Surrogate-model predictions

Compound	Symmetry	Case	Functional	Result
rutile TiO2	-	Sc on the Ti sublattice and an interstitial C atom side by side	surrogate HSE06	binding energy of the complex formed via Sc_Ti(-1) + C_i(+4) → Sc_Ti–C_i(+3) 0.46 eV
bulk 2H-WS2	-	nearest-neighbor pair of substitutional I on the S sublattice and Fe replacing a W atom	ML-HSE06	Fermi-level-dependent binding energy at the conduction band's bottom 1.18 eV
zircon, ZrSiO4	-	Ge substituting for Si directly beside As occupying one Zr site	ML-HSE06	binding energy (positive if they attract) (As_Zr(+1) + Ge_Si(0) → As_Zr–Ge_Si(+1)) 0.26 eV
beta-Ga2O3	C2/m	Lu on Ga's site next to interstitial C	ML-HSE06	neutral binding energy 0.29 eV
monoclinic HfO2	-	one Al atom in place of a host Hf atom and an extra O atom between lattice sites on neighbouring sites	estimated HSE06	energy released by the reaction Al_Hf(-1) + O_i(+1) → Al_Hf–O_i(0) 1.2 eV
HfZrO4	Pc	complex of W substituting for Hf and substitutional Li on the Hf site at nearest-neighbour separation, an ordered alloy	ML-estimated HSE06	binding energy (attraction positive) for Li_Hf(-3) + W_Hf(-2) → Li_Hf–W_Hf(-5) -0.63 eV
zinc-blende GaP	F-43m	interstitial K in the first coordination shell of the F_P substitutional defect	ML-HSE06	defect-pair binding energy for F_P(+1) + K_i(+1) → F_P–K_i(+2) 0.09 eV
wurtzite GaN	P63mc	C_N-F_N complex	ML-HSE06	fixed-charge binding energy for C_N(-1) + F_N(+2) → C_N–F_N(+1) 1.12 eV